monolayer WSe2 on V(110) by ML-r²SCAN+rVV10 with HSE06 band edges (remark: this method failed a lab check) => n-type Schottky barrier height 0.82 eV
monolayer TiS3 on RuAl(110) by ML-r²SCAN+rVV10 with HSE06 band edges (remark: this method failed a lab check) => n-type Schottky barrier height 0.04 eV